Estimates, from a fitted model

For each compound: ML-estimated volume per atom [Å³/atom]; ML-estimated thermal conductivity [W/(m K)]; ML-estimated formation enthalpy [eV/atom]; ML-estimated Debye temperature Θ_D [K]
AlNO9P3Rb3 15.5 1.3 -2.54 375
YbNiBi 22 7.0 -0.61 196
GaAs5I5O6F5 23 1.1 -1.38 162
K5Sm4Ge4O16F 15.6 1.6 -2.76 376
CoHf2 18.0 9 -0.35 210
B6Br6NaO8Se4 21 2.0 -1.44 197
Ag0.05Cu1.75S 15.6 0.9 -0.26 263
tetragonal Pr2Si3.6Al0.5O2.4N3.5 [P-421m] 13.8 4.1 -2.09 514